Learned estimates of DFT results for real and hypothetical materials:

When La(111) on PbO(001) (litharge structure) is calculated with ML-r2SCAN+rVV10 with HSE06 band edges, the electron barrier is 0.26 eV. We ran ML-r2SCAN+rVV10 on PtTi2O6 [P-31m] and found that its estimated band gap is 1.15 eV. When the (001) face of Ti3Ru2Al2 [I4/mmm] is calculated with an ML model of the study of adsorption in HSE06 (starting from r2SCAN's structures), the adsorption energy of H by HSE06 is -0.49 eV. We ran ML-hybrid DFT (HSE06) on NaNb2O4(AsO4) [P2_12_12_1] and found that its estimated band gap is 4.12 eV. We ran ML-DFT (r2SCAN) on Na2Ti3Sb3 [P6/mmm] and found that its estimated band gap is 0.00 eV. We ran ML-r2SCAN+U on the (01-12) face of MgTiW(PO4)3 [R3c] and found that its surface energy is 0.90 J/m². We ran ML-DFT (r2SCAN) on amorphous Co63Zn37 (remark: a learned potential made the glass) and found that its density is 8.52 g/cm³. We ran ML-hybrid DFT (HSE06) on Zr on O's site in La7FeO24 [P-1] (remark: further charges may be stable) and found that its transition level above valence band (+1/0) is 1.75 eV. We ran ML-r2SCAN+rVV10 with HSE06 band edges on hexagonal PtSn (10-11)/cubic AlAs (110) (remark: this method failed a lab check) and found that its electron barrier is 1.04 eV. We ran ML-DFT (r2SCAN) on the neutral V_Y defect in YNb15B16 [Cmm2] (under yttrium-rich conditions) and found that its formation energy is 3.68 eV. We ran ML-DFT (r2SCAN) on YSc3Ge6Te12 [P-1] and found that its bulk modulus is 32.7 GPa. When the (11-20) face of La3Te8 [R-3] is calculated with ML-r2SCAN+rVV10, the work function is 4.70 eV.